Machine-learning estimates for known or invented materials.

According to ML-r2SCAN and r2SCAN+rVV10, Ag2Pb2US6 [No. 12] has an ε(0) of 28.5.

According to ML-r2SCAN, SrSc2Pb2 [P21/c] has an ε(0) of 25.6.

At the ML-r2SCAN and r2SCAN+rVV10 level, Ca2HoBiTeI2 [No. 2] shows an ε(0) of 12.0.

At the ML-r2SCAN level, Ba6Sr3Si4Ge2Sb12 [No. 166] shows an ε(0) of 19.2.

According to ML-r2SCAN, Ag3TaO4 [No. 15] has an ε(0) of 12.5.

At the ML-r2SCAN level, Sr(OH)Br [Pnma] shows an ε(0) of 7.7.

According to ML-r2SCAN and HSE06, BaSrFeN2 [C2/m] has an ε(0) of 14.2.

According to ML-r2SCAN, Ba3CaGeN4 [No. 19] has an ε(0) of 22.8.

At the ML-r2SCAN and r2SCAN+rVV10 level, Tl3Sr2USe6 [No. 12] shows an ε(0) of 19.6.

According to ML-r2SCAN+U and HSE06, CrRh3O6 [Pc] has an ε(0) of 12.1.

According to ML-r2SCAN, Cs4SiTe4 [No. 215] has an ε(0) of 6.8.

At the ML-r2SCAN level, Li3PO4 [P-3m1] shows an ε(0) of 5.55.